Machine-learning estimates, not calculations

ML-estimated r²SCAN+rVV10 predicts that molybdenum dioxide (100) [P21/c]/nickel disilicide (110) [Fm-3m] has an ideal work of separation (W_sep) of 1.5 J/m².

ML-estimated r²SCAN+rVV10 predicts that aluminum(111) [Fm-3m]/calcium orthostannate (010) [Pbam] (remark: this method failed a lab check: work of separation) has an ideal work of separation (W_sep) of 2.2 J/m².

ML-estimated r²SCAN+rVV10 gives strontium titanate (110) [Pm-3m]/calcium stannate (10-14) [R-3] an ideal work of separation (W_sep) of 1.9 J/m².

ML-estimated r²SCAN+rVV10 gives Fm-3m Rh2P(100) on Pm-3m KMgH3(100) (remark: this method failed a lab check: work of separation) an ideal work of separation (W_sep) of 1.1 J/m².

ML-estimated r²SCAN+rVV10 gives rhodium(001)/magnesium oxide (110) (remark: this method failed a lab check: a work of adhesion's change between two substrates) a separation work of 2.1 J/m².

ML-estimated r²SCAN+rVV10 gives Cmcm ScSi(001) on P63/mmc Re(0001) an ideal work of separation (W_sep) of 3.5 J/m².

ML-estimated r²SCAN+rVV10 predicts that Fd-3m LaRu2(111) on P-1 Mg2V2O7(001) (remark: this method failed a lab check: work of separation) has an ideal work of separation (W_sep) of 1.6 J/m².

ML-estimated r²SCAN+rVV10 predicts that Fm-3m Cu(100) on Pm-3m Ni3Ge(111) has an ideal work of separation (W_sep) of 3.4 J/m².

ML-estimated r²SCAN+rVV10 gives thorium monophosphide (100) [Fm-3m]/platinum silicide (011) [Pnma] an ideal work of separation (W_sep) of 1.8 J/m².

ML-estimated r²SCAN+rVV10 predicts that YCu5(10-10) [P6/mmm]/BaCu2Se2(001) [Pnma] (remark: this method failed a lab check: work of separation) has an ideal work of separation (W_sep) of 2.7 J/m².

ML-estimated r²SCAN+rVV10 gives SrP(10-10) [P-62m]/strontium zirconate (001) [Pnma] an ideal work of separation (W_sep) of 1.4 J/m².

ML-estimated r²SCAN+rVV10 predicts that hafnium trisulfide (001) [P21/m]/germanium monosulfide (001) [Pnma] has an ideal work of separation (W_sep) of 0.2 J/m².

ML-estimated r²SCAN+rVV10 predicts that cerium(001)/hafnium nitride (110) (remark: this method has passed no lab check, and failed one on pairs that react) has a separation work of 3.1 J/m².

ML-estimated r²SCAN+rVV10 gives tantalum hemicarbide (01-11) [P-3m1]/Ti3B4(001) [Immm] an ideal work of separation (W_sep) of 4.1 J/m².

ML-estimated r²SCAN+rVV10 predicts that hafnium nitride (100) [Fm-3m]/Ca3BiN(110) [Pm-3m] (remark: this method failed a lab check: work of separation) has an ideal work of separation (W_sep) of 0.6 J/m².

ML-estimated r²SCAN+rVV10 predicts that lanthanum tristannide (111) [Pm-3m]/tungsten carbide (11-20) [P-6m2] has an ideal work of separation (W_sep) of 2.8 J/m².

ML-estimated r²SCAN+rVV10 predicts that dysprosium dihydride (110) [Fm-3m]/titanium diboride (10-11) [P6/mmm] has an ideal work of separation (W_sep) of 2.1 J/m².

ML-estimated r²SCAN+rVV10 gives Fm-3m TaN(100) on P63/mmc Nb2GaC(0001) an ideal work of separation (W_sep) of 3.9 J/m².

ML-estimated r²SCAN+rVV10 predicts that lead sulfide (100) [Fm-3m]/NaTlO2(10-14) [R-3m] has an ideal work of separation (W_sep) of 0.5 J/m².

ML-estimated r²SCAN+rVV10 gives strontium(10-10) [P63/mmc]/lithium iodide (100) [Fm-3m] (remark: this method failed a lab check: work of separation) an ideal work of separation (W_sep) of 0.4 J/m².

ML-estimated r²SCAN+rVV10 predicts that LiTl(100) [Pm-3m]/lanthanum monotelluride (100) [Fm-3m] has an ideal work of separation (W_sep) of 0.9 J/m².

ML-estimated r²SCAN+rVV10 gives TaNi2(110) [I4/mmm]/SrAg5(0001) [P6/mmm] an ideal work of separation (W_sep) of 2.6 J/m².

ML-estimated r²SCAN+rVV10 gives copper(110) [Fm-3m]/lutetium(10-11) [P63/mmc] an ideal work of separation (W_sep) of 3.5 J/m².

ML-estimated r²SCAN+rVV10 gives cadmium sulfide (100) [F-43m]/ruthenium disulfide (100) [Pa-3] an ideal work of separation (W_sep) of 1.1 J/m².

ML-estimated r²SCAN+rVV10 predicts that Pnma Co2Si(001) on Pm-3m ScAl3(110) has an ideal work of separation (W_sep) of 3.5 J/m².

ML-estimated r²SCAN+rVV10 gives diyttrium carbide (0001) [R-3m]/4H silicon carbide (0001)A (remark: this method failed a lab check: work of separation) an ideal work of separation (W_sep) of 3.6 J/m².

ML-estimated r²SCAN+rVV10 gives tantalum nitride (100) [Fm-3m]/ZrRu(111) [Pm-3m] an ideal work of separation (W_sep) of 3.4 J/m².

ML-estimated r²SCAN+rVV10 gives Im-3m V(111) on Fm-3m Th(111) an ideal work of separation (W_sep) of 3.2 J/m².

ML-estimated r²SCAN+rVV10 gives Fm-3m Mg2Sn(111) on P42/mnm ZnF2(101) an ideal work of separation (W_sep) of 1 J/m².

ML-estimated r²SCAN+rVV10 predicts that molybdenum dioxide (10-1) [P21/c]/lead bromide (001) [Pnma] (remark: this method failed a lab check: work of separation) has an ideal work of separation (W_sep) of 0.3 J/m².

ML-estimated r²SCAN+rVV10 gives platinum silicide (101) [Pnma]/yttrium dihydride (110) [Fm-3m] an ideal work of separation (W_sep) of 2.3 J/m².

ML-estimated r²SCAN+rVV10 predicts that calcium(111)/sodium fluoride (001) (remark: this method failed a lab check: a work of adhesion's change between two substrates) has a separation work of 0.4 J/m².